Approximate values from a learned model for real and hypothetical materials (not simulated directly)

Crystal  Symmetry  Functional  Result
BaP$_{2}$  Pc  ML-r2SCAN+rVV10  B/G 1.88
Cu$_{4}$O$_{20}$Pt$_{3}$Ti$_{5}$  C2/c  ML-HSE06 hybrid DFT  birefringence Δn 0.099
C$_{4}$H$_{12}$Cl$_{5}$N  C2/c  ML-r2SCAN+rVV10  energy separation between the two highest valence bands 0.001 eV
Cl$_{16}$H$_{4}$NpP$_{4}$Si$_{2}$  P4$_{2}$/nmc  ML-r2SCAN+rVV10 shifted to the HSE06 gap  photon energy hν at the 10 per micron onset of direct absorption 4.30 eV